ML-r2SCAN with HSE06's shift predicts that a-Ge₃₂As₁₂Sb₂₅Se₃₁ (remark: a learned potential made the glass; this method failed a lab check) has a predicted Tauc gap of 0.50 eV.

ML-r2SCAN gives the (110) surface of La3N2Br3 (space group Cmcm) an E_surf of 0.39 J/m².

ML-r2SCAN+rVV10 gives amorphous Ti87Zr13 oxynitride with 16% N (remark: a learned potential made the glass) a Young's modulus of elasticity of 144 GPa.

ML-r2SCAN gives CaPd₅Ge₂ (space group #139) a bulk elastic modulus of 121 GPa.

ML-r2SCAN+rVV10 gives Ba₆Ga₂TeO₁₂ (space group #12) an electron effective mass of 0.52 mₑ.

ML-r2SCAN with HSE06 band edges gives an ErSi/InGaP₂(110) Schottky contact (remark: this method failed a lab check; 4f levels left out) an electron Schottky barrier of 0.71 eV.

ML-HSE06 predicts that Bi₇Mg₅SiB₁₅S₄₀ (space group #1) has a predicted bandgap energy of 2.46 eV.

ML-r2SCAN gives amorphous 55.8Al₂O₃·33.3SiO₂·10.8B₂O₃ (remark: a learned potential made the glass) a low-frequency dielectric constant of 6.78.

ML-r2SCAN predicts that one carbon and one germanium atom with their lattice sites swapped in Ge₃C (space group #115) (charge: 0) has a ΔE for site exchange of a nearby atom pair of 0.45 eV.

ML-r2SCAN gives CsK₂AuF₆ (space group #14) a hole effective mass m_p* of 15.9 mₑ.

ML-r2SCAN gives one magnesium and one copper atom with their lattice sites swapped in Mg₃Co₃CuNi (space group #35) (charge: 0) a ΔE for site exchange of a nearby atom pair of 0.44 eV.

ML-r2SCAN+rVV10 predicts that Ge₂NbMo₂Te₅ (space group #6) has a bulk elastic modulus of 58 GPa.